Surrogate-model predictions

crystal; space group; case; method; remark; result
beta-Si3N4; P63/m; Te on N's site next to interstitial H; ML-estimated HSE06; shallow levels aren't counted; transition level above valence band (+2/0) 2.41 eV
baddeleyite (zirconium oxide); -; defect pair of zirconium-site zinc and zirconium-site carbon; estimated HSE06; shallow levels aren't counted; transition level above valence band (+3/+2) 0.39 eV
bixbyite In2O3; Ia-3; Fe on In's site next to Te on O's site; estimated HSE06; shallow levels aren't counted; transition level above valence band (0/-1) 2.38 eV
monoclinic HfO2; P21/c; In on Hf's site next to a vacancy of Hf; surrogate HSE06; shallow levels aren't counted; transition level above valence band (+1/0) 0.66 eV
gallium monoarsenide (GaAs); -; defect pair of a chlorine interstitial defect and gallium-site zinc; surrogate HSE06; shallow levels aren't counted; transition level above valence band (-1/-2) 1.09 eV
2H-WSe2; P63/mmc; Mg on W's site next to interstitial Mn; ML-estimated HSE06; shallow levels aren't counted; transition level above valence band (0/-1) 1.29 eV
indium monophosphide (InP); -; defect pair of a chromium interstitial defect and phosphorus-site tellurium; ML-estimated HSE06; shallow levels aren't counted; transition level above valence band (+3/+2) 0.04 eV
α-quartz germanium oxide; P3₁21, No. 152; defect pair of germanium-site tungsten and germanium-site aluminum; ML-predicted HSE06; shallow levels aren't counted; transition level above valence band (0/-1) 4.32 eV
ceria (cerium(IV) oxide); Fm-3m, No. 225; defect pair of oxygen-site nitrogen and cerium-site indium; surrogate HSE06; shallow levels aren't counted; transition level above valence band (+2/+1) 1.95 eV
2H-tungsten(IV) sulfide; P6₃/mmc, No. 194; defect pair of tungsten-site zinc and tungsten-site nickel; estimated HSE06; shallow levels aren't counted; transition level above valence band (-2/-3) 1.24 eV
sphalerite (zinc(II) sulfide); -; defect pair of a zinc-site vacancy and zinc-site lutetium; ML-predicted HSE06; shallow levels aren't counted; transition level above valence band (+1/-1) 0.62 eV
bromellite (beryllium monoxide); -; defect pair of beryllium-site zirconium and beryllium-site boron; ML-estimated HSE06; shallow levels aren't counted; transition level above valence band (-1/-3) 7.98 eV
4H-carborundum; -; defect pair of an oxygen interstitial defect and a manganese interstitial defect; ML-estimated HSE06; shallow levels aren't counted; transition level above valence band (0/-1) 2.41 eV
C; Fd-3m; vacancy of C next to interstitial Cl; ML-estimated HSE06; shallow levels aren't counted; transition level above valence band (+1/0) 0.92 eV
zircon-type hafnium(IV) silicate; -; defect pair of silicon-site tungsten and oxygen-site sulfur; estimated HSE06; shallow levels aren't counted; transition level above valence band (+1/0) 4.12 eV
gallium(III) antimonide (GaSb); -; defect pair of antimony-site nitrogen and gallium-site hafnium; ML-predicted HSE06; shallow levels aren't counted; transition level above valence band (0/-1) 0.66 eV